Surrogate-model predictions

crystal	method	remark	work of separation [J/m²]
orthorhombic Sr3As4 (110) grown on orthorhombic Zn2SnO4 (001) [spinel (100)]	ML-estimated r2SCAN+rVV10	-	1.3
R-3 MgTiO3(01-12) on R-3m MgCN2(01-12)	ML-estimated r2SCAN+rVV10	-	1
hexagonal TiB2 (10-12) grown on hcp Lu (10-10)	ML-estimated r2SCAN+rVV10	-	4.4
Al-ended Ta2AlC (0001) (211 MAX type) covered by Cd (0001)	ML-estimated r2SCAN+rVV10	this method has passed no lab check, and failed one on pairs that react	1.8
P42/mnm MoO2(101) on P-6m2 LiPd(10-10)	ML-estimated r2SCAN+rVV10	-	2.3
KBr (110) (rock salt type) covered by Sb (0001)	ML-estimated r2SCAN+rVV10	this method failed a lab check: a work of adhesion's change between two substrates	0.2
SnO2 (101) (rutile type) covered by Pb (001)	ML-estimated r2SCAN+rVV10	this method failed a lab check: a work of adhesion's change between two substrates	1
orthorhombic FeAl6 (111) grown on tetragonal MoO2 (001)	ML-estimated r2SCAN+rVV10	-	2.3
hexagonal Ti2AlC (0001) grown on orthorhombic PdSi (011)	ML-estimated r2SCAN+rVV10	-	3.9
β-Ta2N (10-10) grown on orthorhombic Gd3GaO6 (110)	ML-estimated r2SCAN+rVV10	this method failed a lab check: work of separation	2.3
P-3m1 MgAl2C2(10-11) on R-3 SbI3(10-11)	ML-estimated r2SCAN+rVV10	-	0.6
hexagonal Ti5Si3 (0001) grown on B2 VTc (111)	ML-estimated r2SCAN+rVV10	-	5.6
TiN(001) on LiCl(001) (rock salt structure)	ML-estimated r2SCAN+rVV10	this method failed a lab check: a work of adhesion's change between two substrates	0.4
cubic YIr2 (110) grown on orthorhombic YSi (010)	ML-estimated r2SCAN+rVV10	-	3.7
LaAlO3 (11−20) (rhombohedral perovskite type) covered by Pd (001)	ML-estimated r2SCAN+rVV10	this method failed a lab check: a work of adhesion's change between two substrates	1.4
Fddd TiSi2(111) on Pm-3m ScPd3(110)	ML-estimated r2SCAN+rVV10	-	3.8
P63/mmc V2GaC(0001) on P63/mmc Cr2AlC(0001)	ML-estimated r2SCAN+rVV10	-	6.8
fcc Co (100) grown on α-AlAsO4 (01-12)	ML-estimated r2SCAN+rVV10	this method failed a lab check: work of separation	1.7
CsCl-type NdHg (111) grown on Heusler Co2FeSi (111)	ML-estimated r2SCAN+rVV10	-	3
B2 ErMg (100) grown on hexagonal Ti (10-10)	ML-estimated r2SCAN+rVV10	-	2.8
Pm-3m TiTc(100) on R-3c Ni3C(10-14)	ML-estimated r2SCAN+rVV10	-	4.5
orthorhombic HfSi2 (021) grown on hexagonal Hf5Al3N (10-10)	ML-estimated r2SCAN+rVV10	-	3.2
P-4m2 Si3Ge(210) [diamond structure (310)] on Ibam SiSe2(110)	ML-estimated r2SCAN+rVV10	-	0.3
Pm-3n V3Si(100) on P-3m1 ZrTe2(0001)	ML-estimated r2SCAN+rVV10	-	1.7
rhombohedral LaCuO3 (01-12) grown on tetragonal AgAuF4 (100)	ML-estimated r2SCAN+rVV10	this method failed a lab check: work of separation	1.7
P-31m Ta2N(10-10) on Fm-3m Pb(110)	ML-estimated r2SCAN+rVV10	-	2.1
Pnnm CrB4(101) on Fm-3m Cu(110)	ML-estimated r2SCAN+rVV10	-	3.1
hexagonal AuSn (10-10) grown on hexagonal LaSeF (10-10)	ML-estimated r2SCAN+rVV10	this method failed a lab check: work of separation	0.4
Y2SiO5 (001) (X2 oxyorthosilicate type) covered by Ba (110)	ML-estimated r2SCAN+rVV10	this method failed a lab check: a work of adhesion's change between two substrates	1
rock-salt ThSe (100) grown on cubic BaS (100)	ML-estimated r2SCAN+rVV10	this method failed a lab check: work of separation	0.3
orthorhombic PtGe (001) grown on tetragonal TaMoN (001)	ML-estimated r2SCAN+rVV10	-	1.6
orthorhombic Y4C5 (110) grown on orthorhombic Al2TiO5 (011)	ML-estimated r2SCAN+rVV10	this method failed a lab check: work of separation	1.1